{"compound": "Pb4ZrTiO12", "space_group": "Cmmm", "method": "ML-r²SCAN+rVV10", "cell volume per atom [Å^3/atom]": 13.0}
{"compound": "C7H6AgNO2", "space_group": "Pna21", "method": "ML-r²SCAN+rVV10", "cell volume per atom [Å^3/atom]": 9.64}
{"compound": "Y2CoS5", "space_group": "Pnnm", "method": "ML-r²SCAN+rVV10", "cell volume per atom [Å^3/atom]": 19.2}
{"compound": "Cs2Ru2PtTe6", "space_group": "P21/c", "method": "ML-GGA-PBEsol", "cell volume per atom [Å^3/atom]": 30.4}